Estimates for ideal, clean interfaces

- MgGa2O4(001)/V(110) interface: surrogate r2SCAN+rVV10 (remark: this method failed a lab check: a work of adhesion's change between two substrates) work of separation 1.88 J/m²
- Im-3m Ta(110) on P6/mmm SrPd5(10-10): surrogate r2SCAN+rVV10 work of separation 4.83 J/m²
- Fm-3m Mg2Ge(110) on Cmc21 HfGeTe4(010): surrogate r2SCAN+rVV10 work of separation 0.47 J/m²
- film of ZrTe(10-10) [P-6m2] on RbGeI3(110) [Pm-3m]: surrogate r2SCAN+rVV10 (remark: this method failed a lab check: work of separation) work of separation 0.19 J/m²
- film of HfRu(100) [Pm-3m] on MgAu(110) [Pm-3m]: surrogate r2SCAN+rVV10 work of separation 3.14 J/m²
- film of Rh(110) [Fm-3m] on AuSn(10-10) [P6_3/mmc]: surrogate r2SCAN+rVV10 work of separation 3.28 J/m²
- film of PrMg2(111) [Fd-3m] on Y2C(10-14) [R-3m]: surrogate r2SCAN+rVV10 work of separation 1.5 J/m²
- Pbcn W2C(010) on P42/n Nb3Si(110): surrogate r2SCAN+rVV10 work of separation 5.79 J/m²
- Im-3m Mo(111) on Pbam Ru5Si3(110): surrogate r2SCAN+rVV10 work of separation 5.12 J/m²
- film of InP(111)A [F-43m] on Li3P(0001) [P6_3/mmc]: surrogate r2SCAN+rVV10 work of separation 1.35 J/m²
- film of Pt(100) [Fm-3m] on PrB6(111) [Pm-3m]: surrogate r2SCAN+rVV10 work of separation 3.44 J/m²
- Ti-ended Ti5Si3(10−11)/Os(0001) interface: surrogate r2SCAN+rVV10 (remark: this method has passed no lab check, and failed one on pairs that react) work of separation 4.67 J/m²
- R-3m RbNdO2(10-14) on P63mc CdSe(11-20): surrogate r2SCAN+rVV10 work of separation 0.64 J/m²
- I4/mmm WSi2(110) on R-3m NiCl2(0001): surrogate r2SCAN+rVV10 (remark: this method failed a lab check: work of separation) work of separation 0.39 J/m²
- film of Mg(0001) [P6_3/mmc] on Nb2O5(100) [C2/c]: surrogate r2SCAN+rVV10 (remark: this method failed a lab check: work of separation) work of separation 1.34 J/m²
- film of ZrMo2(111) [Fd-3m] on CaI2(0001) [P-3m1]: surrogate r2SCAN+rVV10 (remark: this method failed a lab check: work of separation) work of separation 0.49 J/m²